Approximate values from a learned model for possibly hypothetical materials (not first-principles results).

ML-DFT (r2SCAN) run on (101) LiCuIn2Se4 surface in I-4 finished: ionization energy = 5.27 eV
ML-DFT (r2SCAN) run on (11-20) AlSnCN surface in P3m1 finished: ionization energy = 5.14 eV
ML-DFT (LDA) run on (001) Rb2CaTa2O7 surface in I4/mmm finished: ionization energy = 3.83 eV
ML-DFT (r2SCAN) run on (001) KRbGa2Sn2Te3Se3 surface in C2 finished: ionization energy = 4.22 eV
ML-DFT (r2SCAN) run on (0001) Ra4Ce2BiNbO12 surface in R-3 finished: ionization energy = 3.45 eV
ML-DFT (r2SCAN) run on (201) Gd2(CN2)NBr surface in Cmmm finished: ionization energy = 4.52 eV
ML-DFT (r2SCAN) run on (010) Mn5PPb3O14 surface in P-1 finished: ionization energy = 5.17 eV
ML-r²SCAN+rVV10 run on (010) BSI surface in Pca2_1 finished: ionization energy = 5.84 eV
ML-DFT (r2SCAN) run on KTl2F3 in Immm, (011) surface finished: ionization energy = 5.25 eV
ML-DFT (r2SCAN) run on (110) Na2HgS2 surface in I4/mmm finished: ionization energy = 5.27 eV
ML-DFT (r2SCAN) run on (0001) SiB5CP5 surface in P3m1 finished: ionization energy = 5.39 eV
ML-r²SCAN+rVV10 run on (001) C3Te2 surface in Cmce finished: ionization energy = 4.91 eV